crystal & symmetry & functional & elastic constant (C66) [GPa] \\
\hline
BaGeO2Ru & Cmcm, #63 & ML-r2SCAN meta-GGA & 29 \\
TiTaHfO6 & P4_2nm, #102 & ML-r²SCAN+U & 210 \\
Li4SnAsRhS8 & P1, #1 & ML-r2SCAN meta-GGA & 24 \\
GeBi2P3Ru4 & Cm, #8 & ML-r2SCAN meta-GGA & 76 \\